crystal; symmetry; case; method; result
monoclinic Sr2BrClO; C2; at 300 K; ML-r²SCAN+rVV10; isotopically pure lattice thermal conductivity 1.5 W/(m K)
triclinic Mg2Zn3Ge2Sb6P; P-1; at 300 K; ML-r2SCAN meta-GGA; isotopically pure lattice thermal conductivity 4 W/(m K)
tetragonal silver aluminum disulfide; I-42d; at 300 K; ML-r2SCAN meta-GGA; isotopically pure lattice thermal conductivity 1.1 W/(m K)
monoclinic Ba2CdO2I2; C2/m; -; ML-r²SCAN+rVV10; mean lattice thermal conductivity with one isotope of each element at 300 K by the Boltzmann equation in r2SCAN 1.7 W/(m K)
ZnLu3GaTiO9; P21/c; temperature: 300; ML-r2SCAN meta-GGA; mean lattice thermal conductivity with one isotope of each element at 300 K by the Boltzmann equation in r2SCAN 2.9 W/(m K)
MgSrPdO4; Imma; at 300 K; ML-r2SCAN meta-GGA; isotopically pure lattice thermal conductivity 9 W/(m K)
monoclinic Ca2CoSeO6; C2; at 300 K; ML-r²SCAN+U; isotopically pure lattice thermal conductivity 5 W/(m K)
PbMoO4; P-1; -; ML-r2SCAN meta-GGA; mean lattice thermal conductivity with one isotope of each element at 300 K by the Boltzmann equation in r2SCAN 1.0 W/(m K)
orthorhombic ZnGaO(BO3); Pnma; -; ML-r2SCAN meta-GGA; mean lattice thermal conductivity with one isotope of each element at 300 K by the Boltzmann equation in r2SCAN 5 W/(m K)
monoclinic Cs7InSb2Te2S4; C2/m; at 300 K; ML-r²SCAN+rVV10; isotopically pure lattice thermal conductivity 0.3 W/(m K)
monoclinic silver diphosphide; C2/c; at 300 K; ML-r2SCAN meta-GGA; isotopically pure lattice thermal conductivity 2.3 W/(m K)
ScGaO3; P63cm; temperature: 300; ML-r2SCAN meta-GGA; mean lattice thermal conductivity with one isotope of each element at 300 K by the Boltzmann equation in r2SCAN 13 W/(m K)
Ba4InGaP4S14; P21/c; -; ML-r²SCAN+rVV10; mean lattice thermal conductivity with one isotope of each element at 300 K by the Boltzmann equation in r2SCAN 0.6 W/(m K)
monoclinic Ag2SbPS4; Cm; temperature: 300; ML-r²SCAN+D3; mean lattice thermal conductivity with one isotope of each element at 300 K by the Boltzmann equation in r2SCAN 0.6 W/(m K)
monoclinic LiGeSi3As4; C2/m; at 300 K; ML-r²SCAN+rVV10; isotopically pure lattice thermal conductivity 5 W/(m K)
monoclinic Tm8SnGe3Te20; Pc; temperature: 300; ML-r2SCAN meta-GGA; mean lattice thermal conductivity with one isotope of each element at 300 K by the Boltzmann equation in r2SCAN 0.6 W/(m K)
Bi2Te2Se; P21/m; at 300 K; ML-r²SCAN+rVV10; isotopically pure lattice thermal conductivity 0.7 W/(m K)
rhombohedral zinc indium tantalum oxide (Zn2InTaO6); R3; -; ML-r2SCAN meta-GGA; mean lattice thermal conductivity with one isotope of each element at 300 K by the Boltzmann equation in r2SCAN 4 W/(m K)
triclinic MgGa6GeP4N4; P-1; at 300 K; ML-r2SCAN meta-GGA; isotopically pure lattice thermal conductivity 36 W/(m K)
tetragonal Zr9Si7O32; I-42m; -; ML-r2SCAN meta-GGA; mean lattice thermal conductivity with one isotope of each element at 300 K by the Boltzmann equation in r2SCAN 7 W/(m K)
rhombohedral Na8Li8TeAs4S; R-3m; temperature: 300; ML-r2SCAN meta-GGA; mean lattice thermal conductivity with one isotope of each element at 300 K by the Boltzmann equation in r2SCAN 1.4 W/(m K)
rhombohedral potassium scandium plutonium oxide (K4ScPu3O8); R-3m; at 300 K; ML-r2SCAN meta-GGA; isotopically pure lattice thermal conductivity 4 W/(m K)
monoclinic strontium calcium magnesium oxide (Sr3Ca2MgO6); C2/c; at 300 K; ML-r2SCAN meta-GGA; isotopically pure lattice thermal conductivity 4 W/(m K)
orthorhombic zinc scandium gallium oxide (ZnScGaO4); Imma; at 300 K; ML-r2SCAN meta-GGA; isotopically pure lattice thermal conductivity 14 W/(m K)
orthorhombic hafnium titanate; Ccce; temperature: 300; ML-r2SCAN meta-GGA; mean lattice thermal conductivity with one isotope of each element at 300 K by the Boltzmann equation in r2SCAN 8 W/(m K)
tetragonal barium mercury cadmium sulfide (Ba2HgCdS4); I-42m; temperature: 300; ML-r2SCAN meta-GGA; mean lattice thermal conductivity with one isotope of each element at 300 K by the Boltzmann equation in r2SCAN 0.9 W/(m K)
CsSnBi; Pnma; temperature: 300; ML-r2SCAN meta-GGA; mean lattice thermal conductivity with one isotope of each element at 300 K by the Boltzmann equation in r2SCAN 0.24 W/(m K)
rhombohedral Bi2TeS2; R-3m; at 300 K; ML-r²SCAN+rVV10; isotopically pure lattice thermal conductivity 1.8 W/(m K)
monoclinic lutetium bismuth hafnium oxide (LuBiHf2O7); Pc; -; ML-r2SCAN meta-GGA; mean lattice thermal conductivity with one isotope of each element at 300 K by the Boltzmann equation in r2SCAN 1.7 W/(m K)
Rb2Mg3Te4; Pnma; temperature: 300; ML-r²SCAN+rVV10; mean lattice thermal conductivity with one isotope of each element at 300 K by the Boltzmann equation in r2SCAN 0.5 W/(m K)
triclinic Na3AlW2O6(AsO4)2; P-1; at 300 K; ML-r2SCAN meta-GGA; isotopically pure lattice thermal conductivity 1.7 W/(m K)
orthorhombic SrZrSe4S; Pnma; -; ML-r²SCAN+rVV10; mean lattice thermal conductivity with one isotope of each element at 300 K by the Boltzmann equation in r2SCAN 1.2 W/(m K)